Estimates for ideal, clean interfaces

the ZnTiO3(10-14) (R-3)/GaF3(10-14) (R-3c) interface was studied in ML-predicted r2SCAN+rVV10, where its work of interfacial separation equals 1.7 J m-2.